Within ML-r²SCAN, Rb3AgO3 (P-1) (temperature: 300) is found to have an isotropic average of the lattice thermal conductivity tensor at 300 K without isotopic disorder (phonon Boltzmann equation, r2SCAN meta-GGA) of 1.18 W/(m·K).

Within ML-r2SCAN+U, NaThTaWO8 (P-6m2) (at 300 K) is found to have an isotopically pure κph of 2.56 W/(m·K).

O4C (Cm) was studied in ML-r²SCAN, where its isotropic average of the lattice thermal conductivity tensor at 300 K without isotopic disorder (phonon Boltzmann equation, r2SCAN meta-GGA) equals 2.04 W/(m·K).

Within ML-r²SCAN, LiGaGeO4 (Imma) (temperature: 300) is found to have an isotropic average of the lattice thermal conductivity tensor at 300 K without isotopic disorder (phonon Boltzmann equation, r2SCAN meta-GGA) of 18.8 W/(m·K).

Within ML-r²SCAN, Cs2BO2(OH) (Pnma) (temp. 300 K) is found to have an isotopically pure κph of 0.67 W/(m·K).

Within ML-r²SCAN, BaAu2SnSe4 (Pban) (temp. 300 K) is found to have an isotopically pure κph of 0.72 W/(m·K).

Zr15SnO32 (P1) (temp. 300 K) was studied in ML-r²SCAN, where its isotopically pure κph equals 6.1 W/(m·K).

Within ML-r²SCAN, Cs2ZnSnSe4 (P2/c) is found to have an isotropic average of the lattice thermal conductivity tensor at 300 K without isotopic disorder (phonon Boltzmann equation, r2SCAN meta-GGA) of 0.41 W/(m·K).

Be8SnTe10 (P2221) (temperature: 300) was studied in ML-r2SCAN+rVV10, where its isotropic average of the lattice thermal conductivity tensor at 300 K without isotopic disorder (phonon Boltzmann equation, r2SCAN meta-GGA) equals 8.3 W/(m·K).

SrSc2S4 (Pnma) was studied in ML-r²SCAN, where its isotropic average of the lattice thermal conductivity tensor at 300 K without isotopic disorder (phonon Boltzmann equation, r2SCAN meta-GGA) equals 3.7 W/(m·K).

Be3Ga2Hg3S9 (Cm) (temp. 300 K) was studied in ML-r²SCAN, where its isotopically pure κph equals 1.57 W/(m·K).

Within ML-r²SCAN, Ba4Tb6TaNbO18 (P3) (temp. 300 K) is found to have an isotopically pure κph of 2.24 W/(m·K).

Within ML-r2SCAN+rVV10, AlIr3S6 (I41/amd) (temperature: 300) is found to have an isotropic average of the lattice thermal conductivity tensor at 300 K without isotopic disorder (phonon Boltzmann equation, r2SCAN meta-GGA) of 26.7 W/(m·K).

cadmium germanium diphosphide (I-42d) (temperature: 300) was studied in ML-r²SCAN, where its isotropic average of the lattice thermal conductivity tensor at 300 K without isotopic disorder (phonon Boltzmann equation, r2SCAN meta-GGA) equals 15.1 W/(m·K).

Within ML-r²SCAN, SrAl9Bi2Sb7Te (I-4m2) (temperature: 300) is found to have an isotropic average of the lattice thermal conductivity tensor at 300 K without isotopic disorder (phonon Boltzmann equation, r2SCAN meta-GGA) of 7.1 W/(m·K).

Within ML-r2SCAN+rVV10, Sr5Al5CdSb11 (P-1) is found to have an isotropic average of the lattice thermal conductivity tensor at 300 K without isotopic disorder (phonon Boltzmann equation, r2SCAN meta-GGA) of 1.11 W/(m·K).

Within ML-r²SCAN, lithium metahafnate (Cmmm) (temp. 300 K) is found to have an isotopically pure κph of 3.9 W/(m·K).

Ba2Zn3Se5 (Cmcm) (temp. 300 K) was studied in ML-r2SCAN+rVV10, where its isotopically pure κph equals 0.89 W/(m·K).

BaY2SnSe6 (Ima2) (temp. 300 K) was studied in ML-r²SCAN, where its isotopically pure κph equals 0.72 W/(m·K).

NaLiSnTe2 (C2/c) was studied in ML-r²SCAN, where its isotropic average of the lattice thermal conductivity tensor at 300 K without isotopic disorder (phonon Boltzmann equation, r2SCAN meta-GGA) equals 0.71 W/(m·K).

Within ML-r²SCAN, Cu2TiO3 (Cmc21) (temp. 300 K) is found to have an isotopically pure κph of 1.91 W/(m·K).

CaMnAlO4 (Pc) (temp. 300 K) was studied in ML-r2SCAN+U, where its isotopically pure κph equals 6.0 W/(m·K).

Ba6Te5S (C2/m) (temp. 300 K) was studied in ML-r2SCAN+rVV10, where its isotopically pure κph equals 3.8 W/(m·K).

Ga4GeSb2S (I-42m) was studied in ML-r2SCAN+rVV10, where its isotropic average of the lattice thermal conductivity tensor at 300 K without isotopic disorder (phonon Boltzmann equation, r2SCAN meta-GGA) equals 9.0 W/(m·K).

Within ML-r2SCAN+rVV10, Cs2LiTaTe4 (Fddd) is found to have an isotropic average of the lattice thermal conductivity tensor at 300 K without isotopic disorder (phonon Boltzmann equation, r2SCAN meta-GGA) of 0.323 W/(m·K).

Within ML-r²SCAN, Cu2In2Te3S (C2) (temperature: 300) is found to have an isotropic average of the lattice thermal conductivity tensor at 300 K without isotopic disorder (phonon Boltzmann equation, r2SCAN meta-GGA) of 5.8 W/(m·K).

Within ML-r2SCAN+rVV10, Zn3Ga2As4 (F-43m) is found to have an isotropic average of the lattice thermal conductivity tensor at 300 K without isotopic disorder (phonon Boltzmann equation, r2SCAN meta-GGA) of 8.2 W/(m·K).

Within ML-r²SCAN, Mg2SnS4 (Cmmm) (at 300 K) is found to have an isotopically pure κph of 4.9 W/(m·K).

UTi2Tl3IBr9 (P-1) (temp. 300 K) was studied in ML-r2SCAN+U+rVV10, where its isotopically pure κph equals 0.39 W/(m·K).

Within ML-r²SCAN, AgGa2AsTe2 (I-4m2) is found to have an isotropic average of the lattice thermal conductivity tensor at 300 K without isotopic disorder (phonon Boltzmann equation, r2SCAN meta-GGA) of 2.56 W/(m·K).

Within ML-r²SCAN, lutetium scandium oxide (Pc) is found to have an isotropic average of the lattice thermal conductivity tensor at 300 K without isotopic disorder (phonon Boltzmann equation, r2SCAN meta-GGA) of 4.3 W/(m·K).

KHgZnAlSe4 (I-4) (temperature: 300) was studied in ML-r²SCAN, where its isotropic average of the lattice thermal conductivity tensor at 300 K without isotopic disorder (phonon Boltzmann equation, r2SCAN meta-GGA) equals 0.73 W/(m·K).